Surrogate-model predictions

estimated hybrid DFT (HSE06) gives a C-on-Ga substitution neighboring a native Ga interstitial (C_{Ga}–Ga_{i}) in GaN a pairing energy for E_F at midgap (positive means attraction) of 2.47 eV.
ML-predicted hybrid DFT (HSE06) predicts that Na at an interstitial site neighboring O at an interstitial site (Na_{i}–O_{i}) in 4H-SiC has a pairing energy for E_F at the CBM (positive means attraction) of 1.44 eV.
surrogate hybrid DFT (HSE06) predicts that Al on Si's site next to Ga on Si's site in zinc-blende SiGe [F-43m] (an ordered alloy) has a pairing energy for E_F at midgap (positive means attraction) of -0.31 eV.
ML-predicted hybrid DFT (HSE06) gives Ca on Hf's site next to P on Hf's site in HfO2 [Pca21] a pairing energy for E_F at midgap (positive means attraction) of 0.87 eV.
ML-estimated hybrid DFT (HSE06) gives a Cd-on-Zr substitution neighboring H at an interstitial site (Cd_{Zr}–H_{i}) in monoclinic ordered Hf0.5Zr0.5O2 [#7] (ordered alloy phase) a pairing energy for Cd_{Zr}^{+} + H_{i}^{+} ⇌ (Cd_{Zr}-H_{i})^{2+} (positive means attraction) of 0.31 eV.
ML-hybrid DFT (HSE06) predicts that a Ni-on-Al substitution neighboring Li at an interstitial site (Ni_{Al}–Li_{i}) in sapphire (Al2O3) has a pairing energy for Ni_{Al}^{0} + Li_{i}^{+} ⇌ (Ni_{Al}-Li_{i})^{+} (positive means attraction) of 0.22 eV.
ML-predicted hybrid DFT (HSE06) predicts that S at a substitutional site neighboring vanadium at an interstitial site in Si has a pairing energy for E_F at the VBM (positive means attraction) of -0.23 eV.
surrogate hybrid DFT (HSE06) gives Lu on In's site next to Sn on In's site in bixbyite In2O3 [Ia-3] a pairing energy for Lu_{In}^{0} + Sn_{In}^{+} ⇌ (Lu_{In}-Sn_{In})^{+} (positive means attraction) of 0.01 eV.
ML-predicted hybrid DFT (HSE06) predicts that an Ag-on-Ga substitution neighboring antisite As on the Ga sublattice (Ag_{Ga}–As_{Ga}) in GaAs has a pairing energy for neutral defects (positive means attraction) of 1.72 eV.
ML-hybrid DFT (HSE06) gives Ti on Hf's site next to interstitial Fe in HfSiO4 [I41/amd] a pairing energy for E_F at the VBM (positive means attraction) of 0.5 eV.
ML-predicted hybrid DFT (HSE06) gives a Li-on-Ga substitution neighboring a Sc-on-Ga substitution (Li_{Ga}–Sc_{Ga}) in β-Ga2O3 a pairing energy for neutral defects (positive means attraction) of 0.18 eV.
ML-estimated hybrid DFT (HSE06) gives a pair made of a titanium atom occupying a zinc lattice site and a boron atom occupying a zinc lattice site in wurtzite ZnO [P6$_3$mc] a pairing energy for B_{Zn}^{+} + Ti_{Zn}^{2+} ⇌ (B_{Zn}-Ti_{Zn})^{3+} (positive means attraction) of -0.63 eV.